Surrogate-model predictions for known or invented materials (not first-principles results)

Calculations on a gallium interstitial in Al1 Ga2 N3 in Imm2 with ML-r2SCAN with HSE06 band edges (remark: further charges may be stable) yield a transition level above valence band (0/-1) of 3.8 eV.

With ML-DD-RSH-CAM, we obtain for interstitial Be in HgBe2Se3 in Fdd2 (remark: further charges may be stable) a transition level above valence band (0/-1) of 2.5 eV.

With ML-r2SCAN with HSE06 band edges, we obtain for a substitutional sulfur impurity at the oxygen site in walstromite (BaCa2Si3O9) (remark: further charges may be stable) a transition level above valence band (0/-1) of 5.8 eV.

Calculations on Li on Zn's site in Zn3BN3 in P21/c with ML-DD-RSH-CAM (remark: further charges may be stable) yield a transition level above valence band (0/-1) of 0.8 eV.

Calculations on a substitutional nitrogen impurity at the selenium site in zirconium triselenide in P21/m with ML-r2SCAN+rVV10 with HSE06 band edges (remark: further charges may be stable) yield a transition level above valence band (0/-1) of 0.5 eV.

Calculations on a substitutional lithium impurity at the strontium site in F1 O3 Sr1 V1 in Pnma with ML-HSE06 (remark: further charges may be stable) yield a transition level above valence band (0/-1) of 1.0 eV.

Calculations on a missing iron atom in Fe1 Ge4 P4 in P1 with ML-HSE06 (remark: further charges may be stable) yield a transition level above valence band (0/-1) of 1.1 eV.

With ML-r2SCAN with HSE06 band edges, we obtain for N on O's site in Ag2PO3F in C2/c (remark: further charges may be stable) a transition level above valence band (0/-1) of 1.6 eV.

Calculations on a missing mercury atom in Hg2 Mg3 Se5 in C2 with ML-r2SCAN with HSE06 band edges (remark: further charges may be stable) yield a transition level above valence band (0/-1) of 0.8 eV.

With ML-HSE06, we obtain for a substitutional lithium impurity at the cadmium site in Be1 Cd1 Se2 in P-4m2 (remark: further charges may be stable) a transition level above valence band (0/-1) of 0.2 eV.

Calculations on hydrogen in an interstitial position in Ag2 Ga2 Se3 Te1 in C2 with ML-r2SCAN with HSE06 band edges (remark: further charges may be stable) yield a transition level above valence band (0/-1) of 1.1 eV.

Calculations on C on O's site in KNaBi4V2O12 in P1 with ML-HSE06 (remark: further charges may be stable) yield a transition level above valence band (0/-1) of 2.5 eV.

With ML-r2SCAN+rVV10 with HSE06 band edges, we obtain for a substitutional nitrogen impurity at the tellurium site in In1 Sc1 Te3 in Cmc21 (remark: further charges may be stable) a transition level above valence band (0/-1) of 0.0 eV.

With ML-HSE06, we obtain for N on Te's site in Cu2HfTe2Se in C2/m (remark: further charges may be stable) a transition level above valence band (0/-1) of 0.0 eV.

With ML-HSE06, we obtain for a substitutional strontium impurity at the gold site in Au1 Ba1 Ga1 Se3 in C2/m (remark: further charges may be stable) a transition level above valence band (0/-1) of 1.5 eV.

With ML-r2SCAN+rVV10 with HSE06 band edges, we obtain for a substitutional indium impurity at the cadmium site in stannite Ag2CdSnS4 (remark: further charges may be stable) a transition level above valence band (0/-1) of 1.4 eV.

Calculations on oxygen on the aluminum site in Al14 Mg8 O28 S1 in R-3m with ML-HSE06 (remark: further charges may be stable) yield a transition level above valence band (0/-1) of 2.4 eV.

Calculations on a substitutional magnesium impurity at the holmium site in cubic holmium(III) oxide with ML-r2SCAN with HSE06 band edges (remark: further charges may be stable; 4f levels left out) yield a transition level above valence band (0/-1) of 1.1 eV.

Calculations on a substitutional carbon impurity at the oxygen site in yttria in Ia-3 with ML-HSE06 (remark: further charges may be stable) yield a transition level above valence band (0/-1) of 3.4 eV.

Calculations on Ge on As's site in Na3LaAs2 in P-3m1 with ML-HSE06 (remark: further charges may be stable) yield a transition level above valence band (0/-1) of 0.4 eV.

With ML-HSE06, we obtain for a substitutional carbon impurity at the nitrogen site in barium azide in P21/m (remark: further charges may be stable) a transition level above valence band (0/-1) of 1.8 eV.

With ML-HSE06, we obtain for N on Se's site in Ba2SiSe4 in P21/m (remark: further charges may be stable) a transition level above valence band (0/-1) of 0.8 eV.

With ML-HSE06, we obtain for As on S's site in GaS in P63/mmc (remark: further charges may be stable) a transition level above valence band (0/-1) of 0.5 eV.

With ML-r2SCAN+rVV10 with HSE06 band edges, we obtain for a missing rhodium atom in Bi1 Ga1 Rh2 S6 in P21/m (remark: further charges may be stable) a transition level above valence band (0/-1) of 0.5 eV.